Estimates from a network trained on simulations for possibly hypothetical materials (not first-principles results)

## CaCr2Ta2O9 (Cmc21), N on O's site, in the growth that favours it most
ML-r2SCAN with HSE06 band edges results
remark: further charges may be stable
energy of defect formation with the Fermi level at the gap centre: 2.39 eV

## cubic PbTiO3(110) with a TiN(100) overlayer
ML-r2SCAN+rVV10 with HSE06 band edges results
remark: this method failed a lab check
Schottky barrier height for electrons: 0.13 eV